Approximate values: calculated results with some random noise added.

The value we adopt for the approximate HSE06 + spin-orbit coupling barrier height for holes going from GaN to In₀.₁₈₇₅Al₀.₈₁₂₅N of the GaN/InₓAl₁₋ₓN (x = 0.1875) interface, strained to In₀.₁₈₇₅Al₀.₈₁₂₅N (0001) (remark: this method failed a lab check: barrier for holes) is about 0.1 eV.
The approximate r2SCAN meta-GGA functional places the lowest energy found at a separation of 4.47 Å relative to the nearest-neighbor pair (charge state -1) for the beryllium-aluminum pair (Be_Ga–Al_Ga) in β-gallium oxide at 0.16 eV.
Note that the approximate r2SCAN+rVV10 with HSE06 band edges barrier height for electrons going from HfS₂ to phosphorene for the phosphorene/HfS₂ vdW heterojunction is about 1.36 eV.
Modelling N on O's site next to interstitial H in cubic Sc2O3 (Ia-3) with approximate HSE06 hybrid DFT, one finds that the binding energy for neutral pair from neutral constituents (energy released on pairing) is 4.99 eV.
Method: approximate HSE06 hybrid DFT; property: trap depth Ec − Et (2−/4−); structure: Ge on Zr's site next to a vacancy of Zr in monoclinic ZrO2 (P21/c) (remark: the host may rearrange around Ge_Zr–v_Zr(-2); Ge_Zr–v_Zr(-4) may not be converged); value: 3.0 eV.
The free energy change per solute atom on segregation from the bulk to grain boundaries that approximate r2SCAN meta-GGA assigns to Be in Ti at 500 K is -0.14 eV.
At the approximate r2SCAN meta-GGA level, the binding energy for Zr_Si⁰ + Oᵢ⁻ -> (Zr_Si–Oᵢ)⁻ (energy released on pairing) for the oxygen-zirconium pair (Oᵢ–Zr_Si) in α-quartz silica (P3₂21) is 0.9 eV.
For reference, the approximate r2SCAN meta-GGA diffusion activation energy for diffusion of molybdenum-site tungsten via molybdenum vacancies in Mo (molybdenum) is 4.53 eV.
